interface between Al(111) and B-terminated HfB2(0001) (aluminium diboride type) by ML-r²SCAN+rVV10 (remark: this method failed a lab check) → W_sep 3.46 J m-2
interface between Rh3Mg and ZrO2 by ML-r2SCAN (remark: a learned potential made the glass; this method failed a lab check) → WF_eff 4.20 eV
SmNbB4 (P6/mmm) by ML-PBEsol → resistivity ρ at 300 K 8.6 μΩ·cm
F-43m GaSb(110) on F-43m ZnS(110), fit 2 by ML-r²SCAN+rVV10 (remark: this method failed a lab check) → W_sep 0.35 J m-2
NaY7Au8Se14S (P-1, #2), gold-on-yttrium antisite defect (Au_Y), in the growth that favours it most by ML-r²SCAN with HSE06 band edges (remark: further charges may be stable) → E_form (E_F at midgap) 0.78 eV
gold titanium telluride (Au3TiTe4) (P-3m1, #164) by ML-r2SCAN → bulk modulus B 55 GPa
interface between SbBa3 and SiO2 by ML-r2SCAN (remark: a learned potential made the glass) → unrelaxed interfacial separation energy per unit area 2.62 J m-2
HfTa12CuMo2Ir (Pmm2, #25) by ML-r2SCAN → modulus of elasticity in shear 85 GPa
Sr2V2Bi2Pd9Pt9 (F-43m, #216) by ML-r2SCAN → plasma frequency ω_p 2.41 eV
Fd-3m MgSc2S4(110) on R-3m B6As(10-11) by ML-r²SCAN+rVV10 (remark: this method failed a lab check) → W_sep 1.52 J m-2
Ca3ZnSe4O16 (Pnma, #62) by ML-r2SCAN → optical permittivity ε_opt 2.88
P in the Pd matrix (T = 600 K) by ML-r2SCAN → grain boundary segregation free energy -1.29 eV